Estimated by a model fitted to DFT

Q: What does surrogate HSE06 give for a Cl–Li defect pair (Cl_{O}–Li_{Ge}) in α-quartz germanium oxide?
A: The pair binding energy (EF at midgap, energy cost of separating the pair) is 2.73 eV.

Task: estimate the surrogate HSE06 result for a N–F defect pair (N_{F}–F_{i}) in calcium difluoride (space group Fm-3m).
Answer: pair binding energy ((N_{F}-F_{i})^2- formed from N_{F}^1- + F_{i}^1-, energy cost of separating the pair) -0.18 eV

Q: What does ML-HSE06 give for an Ag–Co defect pair (Ag_{Zr}–Co_{i}) in hafnium zirconate (space group Pc) (an ordered alloy)?
A: The pair binding energy ((Ag_{Zr}-Co_{i})^2+ formed from Ag_{Zr}^1- + Co_{i}^3+, energy cost of separating the pair) is 1.67 eV.

Task: estimate the ML-estimated HSE06 result for a Zr–K defect pair (Zr_{Hf}–K_{i}) in o-hafnium dioxide (space group Pca2_1).
Answer: pair binding energy (EF at the CBM, energy cost of separating the pair) -0.07 eV

Q: What does ML-predicted HSE06 give for Ge on Si's site next to P on Si's site in alpha-quartz SiO2 (space group P3221)?
A: The pair binding energy ((Ge_{Si}-P_{Si})^1- formed from Ge_{Si}^0 + P_{Si}^1-, energy cost of separating the pair) is 1.11 eV.

Q: What does ML-predicted HSE06 give for Ge on In's site next to interstitial K in zinc-blende InP (space group F-43m)?
A: The pair binding energy ((Ge_{In}-K_{i})^2+ formed from Ge_{In}^1+ + K_{i}^1+, energy cost of separating the pair) is -0.28 eV.

Task: estimate the ML-estimated HSE06 result for interstitial Cr next to interstitial H in zinc-blende SiGe (space group F-43m) (an ordered alloy).
Answer: pair binding energy ((Cr_{i}-H_{i})^1+ formed from Cr_{i}^1+ + H_{i}^0, energy cost of separating the pair) 1.43 eV

Task: estimate the ML-estimated HSE06 result for a N–Se defect pair (N_{O}–Se_{O}) in indium gallium zinc oxide (space group P2/m) (an ordered alloy).
Answer: pair binding energy ((N_{O}-Se_{O})^1+ formed from N_{O}^0 + Se_{O}^1+, energy cost of separating the pair) 0.82 eV

Task: estimate the surrogate HSE06 result for a Mg–Mg defect pair (Mg_{B}–Mg_{B}) in cubic boron monoarsenide.
Answer: pair binding energy (neutral pair from neutral constituents, energy cost of separating the pair) 0.11 eV

Task: estimate the ML-HSE06 result for a Be–Ca defect pair (Be_{La}–Ca_{La}) in hexagonal lanthanum(III) oxide (space group P-3m1).
Answer: pair binding energy ((Be_{La}-Ca_{La})^1+ formed from Be_{La}^1+ + Ca_{La}^0, energy cost of separating the pair) 0.74 eV

Q: What does estimated HSE06 give for an In–Si defect pair (In_{Ti}–Si_{Ti}) in anatase titanium(IV) oxide?
A: The pair binding energy (neutral pair from neutral constituents, energy cost of separating the pair) is 0.27 eV.

Task: estimate the estimated HSE06 result for Mo on Ga's site next to interstitial Co in zinc-blende GaAs (space group F-43m).
Answer: pair binding energy (EF at midgap, energy cost of separating the pair) 0.19 eV

Task: estimate the ML-HSE06 result for a Si–Sn defect pair (Si_{N}–Sn_{Si}) in beta-trisilicon tetranitride (space group P6_3/m).
Answer: pair binding energy ((Si_{N}-Sn_{Si})^1- formed from Si_{N}^1- + Sn_{Si}^0, energy cost of separating the pair) 1.93 eV

Q: What does ML-predicted HSE06 give for a Si–Te defect pair (Si_{Ge}–Te_{Ge}) in diamond-cubic germanium?
A: The pair binding energy (EF at the VBM, energy cost of separating the pair) is -0.08 eV.

Task: estimate the ML-predicted HSE06 result for a Be–vacancy defect pair (Be_{Zr}–V_{O}) in m-zirconium oxide.
Answer: pair binding energy (EF at midgap, energy cost of separating the pair) 2.02 eV

Q: What does ML-predicted HSE06 give for a C–Ni defect pair (C_{Si}–Ni_{i}) in hafnium(IV) silicate (space group I4_1/amd)?
A: The pair binding energy ((C_{Si}-Ni_{i})^1+ formed from C_{Si}^0 + Ni_{i}^1+, energy cost of separating the pair) is 1.31 eV.